Estimates, from a fitted model

ML-estimated κ_L [W m⁻¹ K⁻¹]
LaMn<sub>4</sub>Sb<sub>12</sub>: 1.28
CdMgNb<sub>3</sub>P<sub>3</sub>Se<sub>5</sub>: 2.89
Sm2Mn3Si7Ag9: 2.09
Bi<sub>2.54</sub>As<sub>0.46</sub>S<sub>2</sub>: 0.58
CoSi0.94Ge0.06: 7.5
CuIn<sub>2</sub>: 1.82
Al<sub>8</sub>Cr<sub>4</sub>Yb: 6.2
O<sub>4</sub>V<sub>3</sub>: 14.6